Values estimated by a neural network:

* Fm-3m Ag(110) on Cmm2 V2MoO8(010): ML-r2SCAN+rVV10 with HSE06 band edges (remark: this method failed a lab check) n-type SBH -0.05 eV
* KNa9Si2GeAs6(001) surface (P2_12_12, #18), from the bulk band edges: ML-HSE06 ionization energy 2.73 eV